To the reader: each result here is what a machine-learned model estimates the named functional would give, not a calculation or measurement. Some random noise has been added.

We report the surrogate r2SCAN+rVV10 relaxed separation work for the TiN(001)-on-molybdenum disilicide-type WSi2(001) interface carrying 1/2 ML of C (remark: this method has passed no lab check, and failed one on pairs that react) as 0.5 J/m².
The surrogate HSE06 data give the binding energy (cost of moving the two defects far apart, all species neutral) for the nearest-neighbour configuration of the Al-on-In substitution and the Ta-on-Zn substitution in crystalline InGaZnO4, with Ga and Zn ordered in rows as 0.6 eV.
The entry for a single Ru interstitial at the SiGe(001) face beneath a layer of GdSi (remark: an idealized interface) records the surrogate r2SCAN dopant segregation energy (positive if the dopant prefers the semiconductor interior to every interface site) as -3.6 eV.
Surrogate r2SCAN predicts the relaxed work of separation (impurity left on the energetically preferred surface) for Ir(001) deposited over 0.92 ML of F on LiYF4(112) (scheelite structure) (remark: not checked against measurements) to be about 0.6 J/m2.
Going by surrogate r2SCAN, the interfacial segregation energy (energy at the preferred interface site, taking the semiconductor interior as zero) for substitutional In on the Si site placed at the VGe2-on-Si(001) interface (remark: an idealized interface) should be -1.89 eV.
Note on Nb(110) on CuAl2-type Ta2B(101) with 0.42 ML of Si between them (remark: not checked against measurements): interfacial work of separation with surrogate r2SCAN is about 3.46 J/m2.
Surrogate HSE06 binding energy (cost of moving the two defects far apart, all species neutral) for Pd on the Ge sublattice as a nearest neighbour of substitutional Al on the Ge site in germanium: about 0.44 eV.
The surrogate r2SCAN+rVV10 relaxed work of adhesion for an interface holding H at a dose of 9.1e14 cm^-2 between Ti(0001) and Bi2O3(-101) (bismite structure) (remark: this method failed a lab check: a work of adhesion's change between two substrates) is about 3.97 J/m2.
With the surrogate HSE06 functional, the defect binding energy (pair and separate parts all uncharged, positive means bound) for a pair of adjacent defects in hexagonal La2O3 comprising a single Fe interstitial and Co at an interstitial site works out to 1.1 eV.
The pair binding energy (energy of the isolated neutral defects minus that of the neutral pair) obtained with surrogate HSE06 for P on the Ge sublattice and a single Re atom replacing Si on neighbouring sites in SiGe (F-43m) is 2.00 eV.
